Estimates, from a fitted model

For each compound: ML-estimated Young's modulus E [GPa]; ML-estimated volume modulus [gigapascals]; ML-estimated T_m [K]; ML-estimated total thermal conductivity [W/(m K)]
indium oxide (In2O) = 55, 45.0, 855, 14.2
Hf-Ni-Sn compound Hf2.67Ni2Sn0.33 = 180, 151, 1795, 10.7
cubic titanium niobium carbide (Ti0.2Nb0.8C) (Fm-3m) = 500, 288, 3548, 43.1
P63/mmc Ti6GaGeC4 = 300, 170, 2333, 26.6
Zr-Ag compound ZrAg4 = 110, 107, 1257, 32.3
strontium yttrium aluminum oxide (SrY2Al2O7) = 260, 176, 2076, 3.96
hexagonal niobium zirconium boride (Nb0.7616Zr0.1904B2) (P6/mmm) = 537, 270, 3269, 82
tantalum niobium carbide (Ta0.4Nb0.6C0.98) = 490, 319, 3722, 49.7
hafnium titanium boride (Hf0.33Ti0.67B2) = 568, 249, 3469, 92
P-1 Al2(NiGe)3 = 140, 133, 1200, 35.5
InSiMo = 230, 137, 1580, 11.5
Fe-Ni compound Fe0.97Ni0.03 = 200, 156, 1682, 68
cubic terbium zirconium oxide (Tb2Zr2O7) (Fd-3m) = 230, 169, 2512, 1.94
aluminum copper boride (Al0.712Cu0.178B2) = 310, 175, 1750, 75
orthorhombic aluminum cobalt phosphide (AlCoP) (Cmcm) = 210, 145, 1545, 14.1
Zr0.63W0.37C = 460, 273, 3310, 22.2
CuBi0.9Pb0.1TeO = 52, 69, 1086, 0.79
Ti2BN = 420, 245, 2758, 44.7
titanium tantalum carbide (Ti0.01Ta0.99C) = 511, 347, 4073, 56
orthorhombic LaHo2PO7 (Cmcm) = 170, 142, 2166, 1.78
Mo-Nb-Mn compound MoNbMn = 240, 213, 1990, 23.1
Fe6Ni16Si7 = 200, 195, 1352, 8.3
Nb6AlSiC4 = 320, 211, 2494, 14.9
HoHfTaTiNbC5 = 400, 228, 3063, 17.3
Fe-Co-Zn compound Fe12.4Co0.6Zn126 = 110, 93, 872, 31.1
Nb-Al-Mo compound NbAlMo = 260, 199, 2070, 16.0
dysprosium lithium silicide (DyLiSi) = 120, 65, 1646, 2.94
Co-Pt compound Co2Pt = 230, 221, 1757, 80
rhombohedral SmB6Ru12 (R-3m) = 300, 280, 2093, 12.1
YPt2C2 = 130, 180, 1876, 14.9
MnAs4 = 150, 84, 1035, 3.96
Ti0.54Ta0.2024Dy0.0176V0.24C = 470, 261, 2948, 17.8